Machine-learning estimates, not calculations

compound  method  remark  work of separation [J/m²]
BaO₂(001) (I4/mmm)/SrMoO₄(001) (I4₁/a) interface  ML-estimated r²SCAN+rVV10  -  0.72
NbB₂(112̄0) (P6/mmm)/TaO₂(100) (P4₂/mnm) interface  ML-estimated r²SCAN+rVV10  -  1.69
Zr₃O(0001) (R3̄c)/ZnSnF₆(011̄2) (R3̄) interface  ML-estimated r²SCAN+rVV10  this method failed a lab check: work of separation  3.97
Ti₃AlC(111) (Pm3̄m)/AlB₂(0001) (P6/mmm) interface  ML-estimated r²SCAN+rVV10  -  6.03